Surrogate-model predictions for possibly hypothetical materials (not first-principles results):

We ran ML-r2SCAN on a PdSi contact to AlN(0001) and found that its energy per unit interface area is 1.74 J/m2.

When CaSn3 on ZnTe(001) is calculated with ML-r2SCAN, the energy per unit interface area is -0.54 J/m2.

We ran ML-r2SCAN on CrB on Si(001), with segregated Ir and found that its energy per unit interface area is 1.39 J/m2.

When PdCoO2 on AlGaN2(000-1) is calculated with ML-r2SCAN, the energy per unit interface area is -2.65 J/m2.

We ran ML-r2SCAN on a ZrIr2 contact to AlGaAs2(001) and found that its energy per unit interface area is 0.78 J/m2.

When Hf2Pd on 4H-SiC(0001) is calculated with ML-r2SCAN, the energy per unit interface area is 1.23 J/m2.

When V3Si on InGaP2(001) is calculated with ML-r2SCAN, the energy per unit interface area is 0.23 J/m2.

When PdH on SiGe(110) is calculated with ML-r2SCAN, the energy per unit interface area is -0.86 J/m2.

We ran ML-r2SCAN on an Y5Sn3 contact to 3C-SiC(110) and found that its energy per unit interface area is 1.79 J/m2.

We ran ML-r2SCAN on a TiAl2 contact to Ga2AsSb(001) and found that its energy per unit interface area is 0.94 J/m2.

We ran ML-r2SCAN on a LaNi5 contact to Si(111), with interfacial S and found that its energy per unit interface area is -1.39 J/m2.

We ran ML-r2SCAN on a HfSi2 contact to diamond(111) and found that its energy per unit interface area is 2.68 J/m2.

We ran ML-r2SCAN on a TiIr contact to InP(001) and found that its energy per unit interface area is 0.42 J/m2.

We ran ML-r2SCAN on Hf3Rh5 on 4H-SiC(000-1) and found that its energy per unit interface area is 1.53 J/m2.

When a VSn2 contact to In2AsP(001) is calculated with ML-r2SCAN, the energy per unit interface area is 0.65 J/m2.

When a V3B2 contact to O-terminated diamond(110) is calculated with ML-r2SCAN, the energy per unit interface area is -2.30 J/m2.